{"compound": "InHf2H", "space_group": "P4mm", "system": "(001) surface", "method": "an ML model of the study of adsorption in HSE06+D4 (starting from r2SCAN+rVV10's structures)", "O adsorption energy (HSE06+D4) [eV]": -1.6}
{"compound": "AgTiSc", "space_group": "P4/nmm", "system": "(111) surface", "method": "ML-RPBE", "CO adsorption energy (RPBE) [eV]": -2.7}
{"compound": "BaSr4MoN4", "space_group": "C2/c", "system": "(112) surface", "method": "an ML model of the study of adsorption in HSE06 (starting from r2SCAN's structures)", "Cl adsorption energy (HSE06) [eV]": -3.0}
{"compound": "CuCo3N", "space_group": "Pm-3m", "system": "(111) surface", "method": "ML-r2SCAN", "meta-GGA (r2SCAN) adsorption energy for *H [eV]": -0.8}
{"compound": "HfZr7Ag2Ru3", "space_group": "R3", "system": "(0001) surface", "method": "ML-RPBE", "H adsorption energy (RPBE) [eV]": -0.8}
{"compound": "SnZnRhNi", "space_group": "F-43m", "system": "(111) surface", "method": "ML-RPBE", "H adsorption energy (RPBE) [eV]": -0.2}
{"compound": "Ir4Ac8La", "space_group": "C2/m", "system": "(001) surface", "method": "ML-r2SCAN", "meta-GGA (r2SCAN) adsorption energy for *S [eV]": -3.1}
{"compound": "NbAc3O7", "space_group": "Cmcm", "system": "(111) surface", "method": "an ML model of the study of adsorption in HSE06+D4 (starting from r2SCAN's structures)", "energy of adsorption of OH from the D4-corrected HSE06 hybrid functional [eV]": 0.8}